ML-r2SCAN+rVV10 gives Ag5 Se1 Te2 [C2/c] a width of the hyperbolic frequency range of 0.003 eV.
ML-r²SCAN gives Al6 Co2 In2 Sc1 Sr1 [R3m] a width of the hyperbolic frequency range of 0.000 eV.
ML-r²SCAN gives Sr2IrGe2 [C2/m] a width of the hyperbolic frequency range of 0.000 eV.
ML-r²SCAN gives Cu1 Ge1 La2 [Amm2] a width of the hyperbolic frequency range of 0.000 eV.
ML-r²SCAN gives B1 Ir2 Rh4 Sc2 [I4/mmm] a width of the hyperbolic frequency range of 0.000 eV.
ML-r²SCAN gives Au1 Hf1 In2 [P2/m] a width of the hyperbolic frequency range of 0.000 eV.
ML-r²SCAN predicts that Pd2Rh3Si [R-3m] has a width of the hyperbolic frequency range of 0.000 eV.
ML-r2SCAN+rVV10 predicts that La2Pd2W3 [Cmcm] has a width of the hyperbolic frequency range of 0.000 eV.
ML-r²SCAN gives Sb2 Se1 Sn1 [C2/m] a width of the hyperbolic frequency range of 0.001 eV.
ML-r²SCAN predicts that La2 Pd1 Si1 [P2_1/m] has a width of the hyperbolic frequency range of 0.000 eV.
ML-r²SCAN predicts that Li16Si4Pd9Pt3 [P2/m] has a width of the hyperbolic frequency range of 0.000 eV.
ML-r²SCAN gives Ag2 Al5 Sr1 [Immm] a width of the hyperbolic frequency range of 0.000 eV.